Surrogate-model predictions

{"formula": "L12-ordered CuAu3(100)/mullite-type Bi2Al4O9(001) stack", "xc": "ML-estimated r2SCAN+rVV10", "remark": "this method failed a lab check: work of separation", "separation work [J m⁻²]": 0.84}
{"formula": "tetragonal Nb5Te4(110)/cubic ErNiSb(110) stack", "xc": "ML-estimated r2SCAN+rVV10", "remark": "this method failed a lab check: work of separation", "separation work [J m⁻²]": 1.16}
{"formula": "monoclinic TaAs2(10-1)/body-centered cubic Li(111) stack", "xc": "ML-estimated r2SCAN+rVV10", "separation work [J m⁻²]": 2.08}
{"formula": "Fm-3m RbF(100) on F-43m ZnSe(110)", "xc": "ML-estimated r2SCAN+rVV10", "separation work [J m⁻²]": 0.2}
{"formula": "Fm-3m ThN(100) on Fm-3m PrH2(110)", "xc": "ML-estimated r2SCAN+rVV10", "separation work [J m⁻²]": 1.3}
{"formula": "Fm-3m VH2(111) on I4/mmm In(101)", "xc": "ML-estimated r2SCAN+rVV10", "separation work [J m⁻²]": 1.1}
{"formula": "orthorhombic PtGe(011)/trigonal Zr5Te6(10-10) stack", "xc": "ML-estimated r2SCAN+rVV10", "separation work [J m⁻²]": 1.15}
{"formula": "I-42m V3S(110) on P4/mcc NbTe4(110)", "xc": "ML-estimated r2SCAN+rVV10", "separation work [J m⁻²]": 1.22}
{"formula": "Fm-3m CaF2(110) on Fm-3m PbS(100)", "xc": "ML-estimated r2SCAN+rVV10", "separation work [J m⁻²]": 0.44}
{"formula": "CrB-type TaB(010)/hexagonal BeO(11-20) stack", "xc": "ML-estimated r2SCAN+rVV10", "remark": "this method failed a lab check: work of separation", "separation work [J m⁻²]": 2.49}
{"formula": "rhombohedral CuAlO2(01-12)/tetragonal TlInTe2(110) stack", "xc": "ML-estimated r2SCAN+rVV10", "separation work [J m⁻²]": 0.63}
{"formula": "orthorhombic RuB2(100)/orthorhombic SrSi6N8(010) stack", "xc": "ML-estimated r2SCAN+rVV10", "remark": "this method failed a lab check: work of separation", "separation work [J m⁻²]": 2.92}
{"formula": "hexagonal Ti(10-11)/hexagonal CdSe(10-10) stack", "xc": "ML-estimated r2SCAN+rVV10", "remark": "this method failed a lab check: work of separation", "separation work [J m⁻²]": 2.13}
{"formula": "Pm-3m SrHg(110) on P42/mnm MgF2(100)", "xc": "ML-estimated r2SCAN+rVV10", "remark": "this method failed a lab check: work of separation", "separation work [J m⁻²]": 0.52}
{"formula": "I4/mmm TiGa3(112) on Fm-3m NdS(100)", "xc": "ML-estimated r2SCAN+rVV10", "separation work [J m⁻²]": 1.39}
{"formula": "P63mc InN(10-10) on Fm-3m CaS(100)", "xc": "ML-estimated r2SCAN+rVV10", "separation work [J m⁻²]": 0.93}
{"formula": "cubic AcH2(111)/tetragonal CdSnP2(110) stack", "xc": "ML-estimated r2SCAN+rVV10", "remark": "this method failed a lab check: work of separation", "separation work [J m⁻²]": 1.48}
{"formula": "Ag(001) on Sn-ended CaSnO3(010) (orthorhombic perovskite structure)", "xc": "ML-estimated r2SCAN+rVV10", "remark": "this method failed a lab check: a work of adhesion's change between two substrates", "ideal work of separation (W_sep) [J m⁻²]": 1.22}
{"formula": "Ce(111)–CdF2(111) interface", "xc": "ML-estimated r2SCAN+rVV10", "remark": "this method failed a lab check: a work of adhesion's change between two substrates", "ideal work of separation (W_sep) [J m⁻²]": 2.83}
{"formula": "Im-3m Ra(110) on I-42d ZnGeAs2(110)", "xc": "ML-estimated r2SCAN+rVV10", "remark": "this method failed a lab check: work of separation", "separation work [J m⁻²]": 1.46}
{"formula": "orthorhombic Pd2B(110)/D03-ordered Fe3Al(111) stack", "xc": "ML-estimated r2SCAN+rVV10", "separation work [J m⁻²]": 3.5}
{"formula": "trigonal Se(10-10)/tetragonal CuInS2(101) stack", "xc": "ML-estimated r2SCAN+rVV10", "separation work [J m⁻²]": 0.4}
{"formula": "defect chalcopyrite ZnIn2Se4(100)/orthorhombic InGaN2(100) [wurtzite (11-20)] stack", "xc": "ML-estimated r2SCAN+rVV10", "separation work [J m⁻²]": 0.63}
{"formula": "cubic SiC2N4(111)/trigonal CaCd2Sb2(0001) stack", "xc": "ML-estimated r2SCAN+rVV10", "separation work [J m⁻²]": 0.79}
{"formula": "cubic Fe(110)/orthorhombic CaTi2O4(001) stack", "xc": "ML-estimated r2SCAN+rVV10", "separation work [J m⁻²]": 2.76}
{"formula": "P63/mmc Ti3AlC2(0001) on P-31c Ti6O(0001)", "xc": "ML-estimated r2SCAN+rVV10", "separation work [J m⁻²]": 4.52}
{"formula": "monoclinic CoGe(110)/cubic TiN(100) stack", "xc": "ML-estimated r2SCAN+rVV10", "separation work [J m⁻²]": 2.43}
{"formula": "tetragonal TiAlN2(001) [rock salt (100)]/MgCu2-type NdPt2(111) stack", "xc": "ML-estimated r2SCAN+rVV10", "separation work [J m⁻²]": 2.34}
{"formula": "tetragonal NbPd3(001)/rhombohedral RbLaO2(0001) stack", "xc": "ML-estimated r2SCAN+rVV10", "remark": "this method failed a lab check: work of separation", "separation work [J m⁻²]": 0.6}
{"formula": "fcc Cu(100)/cubic Cs2TeBr6(100) stack", "xc": "ML-estimated r2SCAN+rVV10", "remark": "this method failed a lab check: work of separation", "separation work [J m⁻²]": 0.33}
{"formula": "monoclinic Ni3Sn4(001)/cubic CuI(100) stack", "xc": "ML-estimated r2SCAN+rVV10", "remark": "this method failed a lab check: work of separation", "separation work [J m⁻²]": 0.77}
{"formula": "orthorhombic CoB(001)/monoclinic Ni3Sn4(100) stack", "xc": "ML-estimated r2SCAN+rVV10", "separation work [J m⁻²]": 4.03}